crystal, symmetry, case, method, remark, result
NbPt6Sn, P4/mmm, (102) surface, ML-r2SCAN meta-GGA, -, surface formation energy 1.55 J/m²
Cr4Pt15Cu, "P4/mmm, No. 123", -, ML-r2SCAN meta-GGA, -, plasma energy 4.44 eV
cubic Pt(111)/tetragonal MgH2(100) interface, -, -, ML-r2SCAN+rVV10, this method failed a lab check, ideal work of separation 2.36 J/m²
ZrC2, "I4/mmm, No. 139", -, ML-r2SCAN meta-GGA, -, rigidity modulus 86 GPa
stack with a mixed oxide of neodymium (75%) and barium (25%) between amorphous SiO2 and amorphous HfO2, -, -, ML-r2SCAN meta-GGA, a learned potential made the glass; this method failed a lab check; the HfO2 is largely crystalline, ΔVt -0.848 V
GaRh8, I4/mmm, -, ML-r2SCAN meta-GGA, -, plasma energy 4.54 eV
NbCrN/ZnS(110) Schottky junction, -, -, ML-r2SCAN meta-GGA, -, interfacial energy 0.20 J/m²
HgAs, "Pbca, No. 61", "As_Hg + Hg_As antisite pair, charge: 0", ML-r2SCAN meta-GGA, -, site-exchange energy for two neighboring atoms 1.42 eV
Ti8N5 (11-20), "R-3m, No. 166", -, ML-r2SCAN meta-GGA, -, E_vac − E_F 3.38 eV
Tm2Ta3Si4, P21/c, (12-2) surface, an ML model of the study of adsorption in HSE06 (starting from r2SCAN+rVV10's structures), -, energy of hydrogen adsorption with the Heyd–Scuseria–Ernzerhof (HSE06) functional -1.14 eV
"amorphous ZrO2-ZnO (48 mol% ZnO, balance ZrO2)", -, -, ML-r2SCAN+rVV10, a learned potential made the glass, volumetric mass density 5.55 g/cm³
K3Ag3Sb2S8, "C2/c, No. 15", -, ML-r2SCAN+rVV10, -, predicted band gap E_g 1.42 eV
CaPt(PO4)2, "C2/c, No. 15", -, ML-r2SCAN meta-GGA, without LO-TO splitting, highest Γ-point phonon frequency 1199 cm^-1
SrY2F8, "P4/mmm, No. 123", -, ML-HSE06 hybrid DFT, -, ion-clamped dielectric constant 2.21
amorphous Si0.75Ta0.25OxNy (N/(N+O) = 0.26), -, -, an ML model of a learned potential, -, volumetric mass density 3.85 g/cm³
Sc6MoO12, "R-3, No. 148", "neutral scandium vacancy, Sc-rich", ML-r2SCAN meta-GGA, -, defect formation energy 12.89 eV